Compound & Symmetry & Case & Theory & Remark & Result \\
\hline
monolayer MoSSe (S side down) on As(0001) & - & - & ML-r²SCAN+rVV10 with HSE06 band edges & this method failed a lab check & n-type Schottky barrier height 0.17 eV \\
MoFeF$_6$ & Imma & - & ML-r²SCAN+U and HSE06 & - & ε$_s$ 6.49 \\
GaNbIn$_2$ & Fm$\bar{3}$m & In_Nb + Nb_In antisite pair, charge: 0 & ML-DFT-r2SCAN & - & E$_f$ (close antisite pair) 1.71 eV \\
film of TiGe$_2$ on 6H-SiC(000$\bar{1}$) & - & - & ML-DFT-r2SCAN & - & interface energy E$_{int}$ 1.64 J/m2 \\